LaZnSe2 (P2_1/c, No. 14), interstitial indium atom (In_i), in the growth that favours it most
functional: ML-r2SCAN with HSE06 band edges
remark: further charges may be stable
formation energy with Fermi level in mid gap: 1.6 eV

Sr2BiSbO6 (Pmc2_1, No. 26), vacant oxygen site (Va_O), in the growth that favours it most
functional: ML-r2SCAN with HSE06 band edges
remark: further charges may be stable
formation energy with Fermi level in mid gap: 1.4 eV

β-FeSi2, substitutional phosphorus impurity at the silicon site (P_Si), in the growth that favours it most
functional: ML-r2SCAN with HSE06 band edges
remark: further charges may be stable
formation energy with Fermi level in mid gap: 0.6 eV

K3NbO3Se (P2_1/m, No. 11), oxygen self-interstitial (O_i), in the growth that favours it most
functional: ML-r2SCAN with HSE06 band edges
remark: further charges may be stable
formation energy with Fermi level in mid gap: 1.5 eV

Ba3Sc2WO9 (P-3m1, No. 164), substitutional zirconium impurity at the scandium site (Zr_Sc)
functional: an ML model of the study of a defect (r2SCAN, against HSE06's band edges)
remark: further charges may be stable
defect's formation energy in mid-gap, under the growth that favours it: -1.5 eV

BaSrTiO4 (Pnma, No. 62), substitutional holmium impurity at the strontium site (Ho_Sr)
functional: an ML model of the study of a defect (r2SCAN, against HSE06's band edges)
remark: further charges may be stable
defect's formation energy in mid-gap, under the growth that favours it: -0.9 eV

SrCu2GeS4 (P3_221, No. 154), substitutional gold impurity at the copper site (Au_Cu), in the growth that favours it most
functional: ML-r2SCAN with HSE06 band edges
remark: further charges may be stable
formation energy with Fermi level in mid gap: 0.8 eV

Cd4BeS5 (I-4, No. 82), vacant cadmium site (Va_Cd), in the growth that favours it most
functional: ML-r2SCAN with HSE06 band edges
remark: further charges may be stable
formation energy with Fermi level in mid gap: 1.8 eV

C21H21ClSn (R3, No. 146), substitutional sulfur impurity at the chlorine site (S_Cl), in the growth that favours it most
functional: ML-r2SCAN+rVV10 with HSE06 band edges
remark: further charges may be stable
formation energy with Fermi level in mid gap: 1.2 eV

BaYAuSe3 (Cmcm, No. 63), interstitial hydrogen atom (H_i), in the growth that favours it most
functional: ML-r2SCAN+rVV10 with HSE06 band edges
remark: further charges may be stable
formation energy with Fermi level in mid gap: 2.0 eV

BaLaNiSe3 (Cmcm, No. 63), substitutional fluorine impurity at the selenium site (F_Se), in the growth that favours it most
functional: ML-r2SCAN with HSE06 band edges
remark: further charges may be stable
formation energy with Fermi level in mid gap: 1.5 eV

Y3CuGeSe7 (P6_3, No. 173), substitutional iridium impurity at the yttrium site (Ir_Y), in the growth that favours it most
functional: ML-r2SCAN with HSE06 band edges
remark: further charges may be stable
formation energy with Fermi level in mid gap: 2.1 eV

NaLaScNbO6 (C2/m, No. 12), vacant lanthanum site (Va_La), in the growth that favours it most
functional: ML-r2SCAN with HSE06 band edges
remark: further charges may be stable
formation energy with Fermi level in mid gap: 1.4 eV

Mg2SiO4 (Cmc2_1, No. 36), substitutional lithium impurity at the magnesium site (Li_Mg), in the growth that favours it most
functional: ML-r2SCAN with HSE06 band edges
remark: further charges may be stable
formation energy with Fermi level in mid gap: -0.9 eV

CuGeAsS (R3m), interstitial H
functional: an ML model of the study of a defect (r2SCAN, against HSE06's band edges)
remark: further charges may be stable
defect's formation energy in mid-gap, under the growth that favours it: 1.6 eV

Bi4As2S3 (P-3m1, No. 164), interstitial silicon atom (Si_i)
functional: an ML model of the study of a defect (r2SCAN+rVV10, against HSE06's band edges)
remark: further charges may be stable
defect's formation energy in mid-gap, under the growth that favours it: -0.3 eV

BaSb2O6 (P-31m, No. 162), substitutional nitrogen impurity at the oxygen site (N_O), in the growth that favours it most
functional: ML-r2SCAN with HSE06 band edges
remark: further charges may be stable
formation energy with Fermi level in mid gap: 3.5 eV

BaMn3S4 (Cmc21), interstitial P, in the growth that favours it most
functional: ML-r2SCAN+rVV10 with HSE06 band edges
remark: further charges may be stable
formation energy with Fermi level in mid gap: 2.0 eV

B2S3 (I2_13, No. 199), interstitial hydrogen atom (H_i), in the growth that favours it most
functional: ML-r2SCAN with HSE06 band edges
remark: further charges may be stable
formation energy with Fermi level in mid gap: 1.7 eV

GaN (P6_3mc, No. 186), substitutional iron impurity at the gallium site (Fe_Ga), in the growth that favours it most
functional: ML-r2SCAN with HSE06 band edges
remark: further charges may be stable
formation energy with Fermi level in mid gap: 1.3 eV

InSb (P6_3mc, No. 186), substitutional carbon impurity at the antimony site (C_Sb), in the growth that favours it most
functional: ML-r2SCAN+rVV10 with HSE06 band edges
remark: further charges may be stable
formation energy with Fermi level in mid gap: 2.8 eV

Sr4SbAsO (I4mm, No. 107), substitutional fluorine impurity at the oxygen site (F_O), in the growth that favours it most
functional: ML-r2SCAN+rVV10 with HSE06 band edges
remark: further charges may be stable
formation energy with Fermi level in mid gap: -0.4 eV

Lu4C3 (I-43d), interstitial H, in the growth that favours it most
functional: ML-r2SCAN with HSE06 band edges
remark: further charges may be stable
formation energy with Fermi level in mid gap: 1.0 eV

NaAlSn4Ge (P1, No. 1), interstitial hydrogen atom (H_i)
functional: an ML model of the study of a defect (r2SCAN, against HSE06's band edges)
remark: further charges may be stable
defect's formation energy in mid-gap, under the growth that favours it: 1.3 eV